* hexagonal GaN(11-20) contacted by tetragonal TiAlN₂(001) [rock salt (100)]: ML-r²SCAN+rVV10 with HSE06 band edges (remark: this method failed a lab check) electron barrier height 0.70 eV
* cubic BaSnO₃(100) contacted by cubic ZrC(100): ML-r²SCAN+rVV10 with HSE06 band edges (remark: this method failed a lab check) electron barrier height -0.27 eV